Surrogate-model predictions

When lanthanum oxychloride (001) with a MgAg (100) overlayer is calculated with ML-r²SCAN+rVV10 (remark: this method failed a lab check: work of separation), the interfacial work of separation is 0.33 J m⁻².

When titanium aluminide (101) with a Hf3Si2 (110) overlayer is calculated with ML-r²SCAN+rVV10, the interfacial work of separation is 3.77 J m⁻².

We ran ML-r²SCAN+rVV10 on niobium carbide (110) with a potassium (110) overlayer (remark: this method has passed no lab check, and failed one on pairs that react) and found that its interfacial work of separation is 1.15 J m⁻².

When ErMg (111) with a Cu3Au (100) overlayer is calculated with ML-r²SCAN+rVV10, the interfacial work of separation is 3.12 J m⁻².

We ran ML-r²SCAN+rVV10 on lithium chloride (100) with a MgAg (110) overlayer (remark: this method failed a lab check: work of separation) and found that its interfacial work of separation is 0.3 J m⁻².

When ruthenium aluminide (110) with a terbium monotelluride (100) overlayer is calculated with ML-r²SCAN+rVV10, the interfacial work of separation is 2.12 J m⁻².

When P3221 SiO2(10-10) on Fddd RuGa2(010) is calculated with ML-r²SCAN+rVV10, the interfacial work of separation is 2.11 J m⁻².

We ran ML-r²SCAN+rVV10 on Ir4Si5 (100) with a hexagonal lanthanum (0001) overlayer and found that its interfacial work of separation is 3.71 J m⁻².

We ran ML-r²SCAN+rVV10 on LaCuO2 (11-20) with a nickel disilicide (111) overlayer (remark: this method failed a lab check: work of separation) and found that its interfacial work of separation is 1.22 J m⁻².

When Hf3Ge (100) with a TiGa3 (001) overlayer is calculated with ML-r²SCAN+rVV10, the interfacial work of separation is 3.25 J m⁻².

We ran ML-r²SCAN+rVV10 on nickel fluoride (100) with a TaRu (101) overlayer (remark: this method failed a lab check: work of separation) and found that its interfacial work of separation is 2.15 J m⁻².

We ran ML-r²SCAN+rVV10 on iron diphosphide (010) with a molybdenum mononitride (11-20) overlayer (remark: this method failed a lab check: work of separation) and found that its interfacial work of separation is 2.8 J m⁻².

We ran ML-r²SCAN+rVV10 on Zr2InN (10-10) with a pentatungsten trisilicide (100) overlayer and found that its interfacial work of separation is 1.79 J m⁻².

We ran ML-r²SCAN+rVV10 on gallium phosphide (100) with a krypton difluoride (101) overlayer and found that its interfacial work of separation is 3.22 J m⁻².

When Fm-3m Th(100) on Fd-3m HfW2(100) is calculated with ML-r²SCAN+rVV10, the interfacial work of separation is 3.7 J m⁻².

We ran ML-r²SCAN+rVV10 on Pm-3m LaPb3(111) on Pm-3n W(111) and found that its interfacial work of separation is 3.21 J m⁻².

We ran ML-r²SCAN+rVV10 on bismuth oxide (010) with a gallium (010) overlayer (remark: this method failed a lab check: a work of adhesion's change between two substrates) and found that its interfacial work of separation is 0.88 J m⁻².

When HfGeTe4 (010) with a Nb2AlC (0001) overlayer is calculated with ML-r²SCAN+rVV10 (remark: this method failed a lab check: work of separation), the interfacial work of separation is 2.64 J m⁻².

We ran ML-r²SCAN+rVV10 on Fm-3m Co2MnSi(111) on Cmcm InI(010) (remark: this method failed a lab check: work of separation) and found that its interfacial work of separation is 1.71 J m⁻².

We ran ML-r²SCAN+rVV10 on AlInP2 (001) [zincblende (100)] with a nickel monoboride (110) overlayer (remark: this method failed a lab check: work of separation) and found that its interfacial work of separation is 1.89 J m⁻².

We ran ML-r²SCAN+rVV10 on copper indium diselenide (110) with a silver (110) overlayer (remark: this method failed a lab check: work of separation) and found that its interfacial work of separation is 1.09 J m⁻².

When lanthanum lutetium oxide (001) with a ditantalum silicide (101) overlayer is calculated with ML-r²SCAN+rVV10 (remark: this method failed a lab check: work of separation), the interfacial work of separation is 2.23 J m⁻².

We ran ML-r²SCAN+rVV10 on R-3 Ba2BiSbO6(11-20) on R-3m B6P(10-11) and found that its interfacial work of separation is 2.96 J m⁻².

When lead telluride (111) with an yttrium orthosilicate (11-1) overlayer is calculated with ML-r²SCAN+rVV10, the interfacial work of separation is 0.66 J m⁻².